Estimated by a model fitted to DFT

[ML-estimated r2SCAN+rVV10] KCl(100) (Fm-3m) grown on RuSb2(010) (Pnnm): work of separation = 0.24 J/m²
[ML-estimated r2SCAN+rVV10] TbMg(100) (Pm-3m) grown on Nb3Au(100) (Pm-3n): work of separation = 3.4 J/m²
[ML-estimated r2SCAN+rVV10] Ti3InN(100) (Pm-3m) grown on Mo(100) (Im-3m): work of separation = 4.58 J/m²
[ML-estimated r2SCAN+rVV10] Al(110) (Fm-3m) grown on CdSiAs2(110) (I-42d) (remark: this method failed a lab check: work of separation): work of separation = 1.05 J/m²
[ML-estimated r2SCAN+rVV10] TiAl(101)/MnP-type NiGe(210) (remark: this method has passed no lab check, and failed one on pairs that react): work of separation = 2.81 J/m²
[ML-estimated r2SCAN+rVV10] YMg(100) (Pm-3m) grown on Bi(0001) (R-3m): work of separation = 1.82 J/m²
[ML-estimated r2SCAN+rVV10] Hf2Si(101) (I4/mcm) grown on RbHoSe2(10-11) (R-3m) (remark: this method failed a lab check: work of separation): work of separation = 1.11 J/m²
[ML-estimated r2SCAN+rVV10] Si(111) (Fd-3m) grown on TlSbTe2(0001) (R-3m): work of separation = 0.74 J/m²
[ML-estimated r2SCAN+rVV10] Tl(0001) on Al2O3(01−12) (corundum structure) (remark: this method failed a lab check: a work of adhesion's change between two substrates): work of separation = 0.5 J/m²
[ML-estimated r2SCAN+rVV10] Pb(001) on OsB2(210) (ruthenium diboride structure) (remark: this method has passed no lab check, and failed one on pairs that react): work of separation = 1.54 J/m²
[ML-estimated r2SCAN+rVV10] ScNi2(100) (Fd-3m) grown on MnF2(100) (P4_2/mnm) (remark: this method failed a lab check: work of separation): work of separation = 2.58 J/m²
[ML-estimated r2SCAN+rVV10] LiPd(10-11) (P-6m2) grown on BaAg2(011) (Imma): work of separation = 1.49 J/m²
[ML-estimated r2SCAN+rVV10] VN(100) (Fm-3m) grown on NiMnSb(110) (F-43m): work of separation = 1.92 J/m²
[ML-estimated r2SCAN+rVV10] Zr5Al3C(10-10) (P6_3/mcm) grown on Sr2Ta2O7(010) (Cmcm) (remark: this method failed a lab check: work of separation): work of separation = 1.1 J/m²
[ML-estimated r2SCAN+rVV10] CuInSe2(101) (I-42d) grown on Ag2ZnSnS4(103) (I-42m): work of separation = 0.62 J/m²
[ML-estimated r2SCAN+rVV10] Pd3Sn(111) (Pm-3m) grown on Ag(100) (Fm-3m): work of separation = 2.37 J/m²
[ML-estimated r2SCAN+rVV10] SnO2(101) (P4_2/mnm) grown on ScPO4(110) (I4_1/amd): work of separation = 1.38 J/m²
[ML-estimated r2SCAN+rVV10] Al4C3(0001) (R-3m) grown on SrCaSn(001) (Pnma): work of separation = 0.78 J/m²
[ML-estimated r2SCAN+rVV10] CoAl(100) (Pm-3m) grown on ThRh3(110) (Pm-3m): work of separation = 5.17 J/m²
[ML-estimated r2SCAN+rVV10] LuMg(100) (Pm-3m) grown on Gd3BiO3(100) (C2/m) (remark: this method failed a lab check: work of separation): work of separation = 2.44 J/m²
[ML-estimated r2SCAN+rVV10] Na(110)/ZrO2(110) (polar orthorhombic hafnia type) (remark: this method failed a lab check: a work of adhesion's change between two substrates): work of separation = 0.78 J/m²
[ML-estimated r2SCAN+rVV10] TaSb2(10-1) (C2/m) grown on InI(010) (Cmcm) (remark: this method failed a lab check: work of separation): work of separation = 0.46 J/m²
[ML-estimated r2SCAN+rVV10] Pt2Ge(10-10) (P-62m) grown on ZnSiO3(110) (C2/c) (remark: this method failed a lab check: work of separation): work of separation = 1.23 J/m²
[ML-estimated r2SCAN+rVV10] Ti2N(110) (P4_2/mnm) grown on Nb(110) (Im-3m): work of separation = 3.8 J/m²
[ML-estimated r2SCAN+rVV10] NbIr(100) (P4/mmm) grown on CaSnF6(11-20) (R-3) (remark: this method failed a lab check: work of separation): work of separation = 2.73 J/m²
[ML-estimated r2SCAN+rVV10] ZrGeTe4(010) (Cmc2_1) grown on SnS(100) (Pnma): work of separation = 0.22 J/m²
[ML-estimated r2SCAN+rVV10] CaCd2Sb2(0001) (P-3m1) grown on TiPtGe(110) (F-43m): work of separation = 1.7 J/m²
[ML-estimated r2SCAN+rVV10] Fm-3m K2PdCl6(111) on R-3m Bi2Te3(0001): work of separation = 0.22 J/m²
[ML-estimated r2SCAN+rVV10] TaN(11-20) (P-6m2) grown on Bi2Te2Se(0001) (R-3m) (remark: this method failed a lab check: work of separation): work of separation = 1.35 J/m²
[ML-estimated r2SCAN+rVV10] TaB2(0001) (P6/mmm) grown on Ca2V2O7(100) (P-1) (remark: this method failed a lab check: work of separation): work of separation = 2.37 J/m²
[ML-estimated r2SCAN+rVV10] ZrS(001) (P4/nmm) grown on SrNbO3(101) (Pnma): work of separation = 1.08 J/m²
[ML-estimated r2SCAN+rVV10] YI3(0001) (R-3) grown on MoS2(0001) (R3m): work of separation = 0.24 J/m²